{"compound": "rhombohedral RbLaSe2(10-11)/orthorhombic YCuS2(100) heterointerface, coincidence cell 2", "method": "ML-r2SCAN+rVV10 with HSE06 band edges", "valence band offset ΔE_v (positive if lower in YCuS2) [eV]": 0.0}
{"compound": "h-YInO3(10-10)/trigonal Mg4Ta2O9(0001) heterointerface", "method": "ML-r2SCAN+rVV10 with HSE06 band edges", "valence band offset ΔE_v (positive if lower in Mg4Ta2O9) [eV]": 0.7}
{"compound": "cubic PbTe(110)/cubic SrTiO3(110) heterointerface, coincidence cell 2", "method": "ML-r2SCAN+rVV10 with HSE06 band edges", "valence band offset ΔE_v (positive if lower in SrTiO3) [eV]": 2.5}
{"compound": "cubic Tl2PtCl6(111)/tetragonal YPO4(100) heterointerface", "method": "ML-r2SCAN+rVV10 with HSE06 band edges", "valence band offset ΔE_v (positive if lower in YPO4) [eV]": 1.0}